## Ba2ZrHg9BiSe11 in P3m1
ML-HSE06 results
estimated bandgap energy: 0.00 eV

## C5H4OS3 in Pmma
ML-HSE06 results
estimated bandgap energy: 2.66 eV

## O2 Te4 Ti3 in C2/m
ML-HSE06 results
estimated bandgap energy: 0.00 eV

## Ca2 O4 Ti1 in Pbca
ML-HSE06 results
estimated bandgap energy: 4.18 eV

## Lu15NbMo7TiO48 in P1
ML-HSE06 results
estimated bandgap energy: 3.88 eV

## Mg3 O4 V1 in R-3m
ML-HSE06 results
estimated bandgap energy: 3.20 eV

## La5V2S3Cl9 in C2/m
ML-HSE06 results
estimated bandgap energy: 1.63 eV

## In1 Ir1 S3 in R3m
ML-HSE06 results
estimated bandgap energy: 1.77 eV

## Ge6 Hg6 O20 Pb1 in Pbcm
ML-G0W0 with spin-orbit coupling results
estimated bandgap energy: 2.22 eV

## Au1 Hf1 O3 Rb1 in Cmcm
ML-HSE06 results
estimated bandgap energy: 3.37 eV

## Bi1 Cr1 O6 Sn1 in P4_2nm
ML-HSE06 results
estimated bandgap energy: 1.85 eV

## Ce2 K2 Pu1 Te6 in C2/m
ML-HSE06 results
estimated bandgap energy: 0.13 eV